All values below are estimates from a machine-learned model of what the named method would give, not calculations or measurements. Some random noise has been added.

Going by ML-predicted HSE, the binding energy E<sub>b</sub> for neutral defects (positive = bound) for Ag at the Zr position paired with a vacancy on the Hf sublattice (Ag<sub>Zr</sub>–V<sub>Hf</sub>) in ordered Hf<sub>0.5</sub>Zr<sub>0.5</sub>O<sub>2</sub> (Pc, ordered alloy) should be about 1.2 eV.
Our ML-predicted HSE estimate of the binding energy E_b for neutral pair from neutral constituents (positive = bound) for a Mn–Mn defect pair (Mnᵢ–Mnᵢ) in copper(I) oxide (Cu₂O) (Pn3̄m, #224) is about 3.84 eV.
According to ML-predicted HSE, the association energy (positive means attraction) for neutral pair from neutral constituents for a substitutional Sc impurity at the Zn site complexed with a substitutional Sr impurity at the Zn site (ScZn–SrZn) in cubic zinc telluride (ZnTe) (F-43m) equals 0.6 eV.
Turning to Br_O–Li_i in alpha-Al2O3, the ML-predicted HSE association energy (positive = bound) for neutral pair from neutral constituents amounts to -0.8 eV.
The ML-predicted HSE Eb for neutral pair from neutral constituents (positive if bound) for a C substitutional on O adjacent to an Y substitutional on Cu (C_O–Y_Cu) in cubic cuprous oxide (Cu₂O) (Pn3̄m, No. 224) is about 1.3 eV.
Method: ML-predicted HSE; property: binding energy of the complex for neutral defects (energy cost of separating the pair); structure: the Mo_In–B_i complex in cubic indium sesquioxide; value: -1.0 eV.
